Neural-network predictions for known or invented materials.

Task: estimate the ML-r²SCAN result for a film of hafnium on boron arsenide (001).
Answer: interfacial energy per unit area (γ_int) -0.27 J/m^2